1. Y6(NH2)2As5(131) surface (#12): ML-r2SCAN specific surface energy 0.66 J/m²
2. Re3Pd on a HfO2 substrate, with 4.5 O/nm² at the interface: ML-r2SCAN (remark: a learned potential made the glass; this method failed a lab check) eWF 4.83 eV
3. MnPd3Zn2 (#123): ML-r2SCAN plasma frequency ω_p 4.46 eV
4. CaZn3S4O16(01-1) surface (#2): ML-r2SCAN specific surface energy 0.43 J/m²